Machine-learning estimates, not calculations

When the first-neighbour pair formed by N at a site normally held by O and interstitial Ni in o-HfO2 in Pca21 is calculated with ML-HSE06, the binding energy (positive if they attract) (N_O(+3) + Ni_i(+2) → N_O–Ni_i(+5)) is -0.5 eV.
We ran surrogate HSE06 on S on the C site paired with an extra, interstitial Ni atom in 4H-SiC in P63mc and found that its binding energy (Fermi level at the valence band's top) is -1.14 eV.
When Li at an interstitial site directly beside N at an interstitial site in wurtzite GaN is calculated with surrogate HSE06, the energy released by the reaction Li_i(+1) + N_i(+1) → Li_i–N_i(+2) is -0.36 eV.
We ran ML-estimated HSE06 on the Mg_Al-Na_i pair in wurtzite AlN and found that its energy gain upon Mg_Al(-1) + Na_i(+1) → Mg_Al–Na_i(0) is 0.78 eV.
When Al on Zr's site next to P on O's site in monoclinic ZrO2 is calculated with estimated HSE06, the complex binding energy with E_F at the conduction band's bottom is 0.56 eV.
When the Ga_Al-N_O complex in α-Al2O3 is calculated with estimated HSE06, the fixed-charge binding energy for Ga_Al(0) + N_O(0) → Ga_Al–N_O(0) is 0.15 eV.
When the 1NN complex of Si at a site normally held by In with Be at a site normally held by In in bixbyite In2O3 is calculated with ML-predicted HSE06, the energy released by the reaction Be_In(0) + Si_In(+1) → Be_In–Si_In(+1) is 0.72 eV.
We ran ML-estimated HSE06 on a single B atom replacing Mg with As at a site normally held by Mg as its nearest neighbour in rock-salt MgO and found that its complex binding energy for total charge -1 is 2.32 eV.
We ran estimated HSE06 on the Li_In-Mg_In complex in zinc-blende InP in F-43m and found that its fixed-charge binding energy (q = 0) is 0.36 eV.
We ran ML-estimated HSE06 on Bi on Si's site next to interstitial Cr in silicon and found that its binding energy (positive if they attract) (Bi_Si(0) + Cr_i(+1) → Bi_Si–Cr_i(+1)) is 0.26 eV.